Approximate values from a learned model for possibly hypothetical materials (not first-principles results).

[ML-r2SCAN+rVV10 with HSE06 band edges] Na4SeS [P4/mmm], interstitial Se, in the growth that favours it most (remark: further charges may be stable): formation energy with Fermi level in mid gap = 1.31 eV
[an ML model of a dielectric-dependent hybrid+SOC] BiAl0.25Lu0.75O3/KNbO3 on GdScO3(001) (remark: this method failed a lab check): electron barrier from the first layer into the second = -1.48 eV
[ML-r2SCAN] LaGa6Cr6 [Immm]: predicted band gap = 0.00 eV
[ML-r2SCAN] a-Si₀.₈Sr₀.₂O₀.₈₈N₀.₆₁ (remark: a learned potential made the glass): static dielectric constant = 8.0
[ML-r2SCAN] NaBaScWO₆ [P4₂/mmc], (001) slab: ionization energy = 4.91 eV
[ML-r2SCAN] Zr₃Mn₈In [P3m1]: plasma frequency = 1.22 eV
[ML-r2SCAN+rVV10] BaMg2BiSb [P3m1] (remark: without LO-TO splitting): highest zone-center phonon frequency = 234 cm-1
[ML-r2SCAN+rVV10 with HSE06 band edges] single-layer Sb₂Te₃/Ag(110) interface (remark: this method failed a lab check): electron barrier = -0.32 eV
[ML-r2SCAN+rVV10 with HSE06 band edges] Ag(001)/NaF(110) (rock salt type): electron barrier = 3.65 eV
[ML-r2SCAN+rVV10] W(100) (Im3̄m) on top of BaTe₃(100) (P4̄2₁m) (remark: this method failed a lab check): work of separation = 2.97 J/m²
[ML-r2SCAN] stack with a mixed oxide of lanthanum (50%) and ytterbium (50%) between amorphous SiO₂ and amorphous HfO₂ (remark: a learned potential made the glass; this method failed a lab check; the HfO2 is largely crystalline): threshold shift = -0.468 V
[ML-r2SCAN] LaYTaAsO8 [P21/m]: electronic permittivity by r2SCAN = 4.02
[ML-r2SCAN+rVV10 with HSE06 band edges] ThSe(100) (Fm3̄m)/Nd₂O₃(0001) (P3̄m1) stack, coincidence cell 2 (remark: this method failed a lab check; 4f levels left out): electron barrier = 0.80 eV
[ML-vdW-DF-cx] Ca6La3RuRh2 [P-31m]: predicted band gap = 0.00 eV
[ML-r2SCAN+rVV10] Fm-3m Ag(100) on I4/mmm Cs2HgO2(101) (remark: this method failed a lab check): work of separation = 0.33 J/m²
[ML-r2SCAN] Sc6IrSe5 [C2/m]: phonon-limited resistivity at 300 K = 141 μΩ cm